ML-DFT (r2SCAN) predicts that Ca2InSi [Amm2] has a density of states at the Fermi energy of 0.258 per eV per atom.

ML-DFT (r2SCAN) gives MgTi3Te6 [R-3, rhombohedral] a density of states at the Fermi energy of 0.430 per eV per atom.

ML-DFT (r2SCAN) gives Sc3Pd8In [R3m, rhombohedral] a density of states at the Fermi energy of 0.648 per eV per atom.

ML-DFT (r2SCAN) predicts that YHfRh17 [R3m] has a density of states at the Fermi energy of 1.20 per eV per atom.

ML-DFT (r2SCAN) gives ZrCoSn [P-62m, hexagonal] a density of states at the Fermi energy of 0.195 per eV per atom.

ML-DFT (r2SCAN) predicts that V7In3CoSn3Hg3Ir3 [P3m1, trigonal] has a density of states at the Fermi energy of 0.522 per eV per atom.

ML-DFT (r2SCAN) gives BaCoSn [Pnma, orthorhombic] a density of states at the Fermi energy of 0.557 per eV per atom.

ML-DFT (r2SCAN) predicts that Zr2MoFe3 [R-3m, rhombohedral] has a density of states at the Fermi energy of 0.696 per eV per atom.